ML-r2SCAN meta-GGA predicts that a Mn<sub>2</sub>CoAl<sub>2</sub>B<sub>2</sub>(100) slab (space group Cmmm, orthorhombic) has a γ<sub>surf</sub> of 2.5 J/m^2.